Neural-network predictions for known or invented materials (not calculations)

## Pd8Se (space group I4/mmm)
ML-r2SCAN meta-GGA results
modulus of elasticity in shear: 29.2 GPa

## LaPb2Ni2 (space group P1)
ML-r2SCAN meta-GGA results
modulus of elasticity in shear: 23.6 GPa

## RaCa2LaMnFeNb2O12 (space group Cc)
ML-r2SCAN meta-GGA results
modulus of elasticity in shear: 70 GPa

## Ni2TiSi2O8 (space group P21)
ML-r2SCAN meta-GGA results
modulus of elasticity in shear: 67 GPa